# Surrogate-model predictions for real and hypothetical materials (not simulated directly)

When melt-quenched amorphous Ag–Ge–Te (11 at.% Ag, 7 at.% Ge and 82 at.% Te) is calculated with ML-r²SCAN+rVV10 (remark: a learned potential made the glass), the formation energy is 0.10 eV/atom.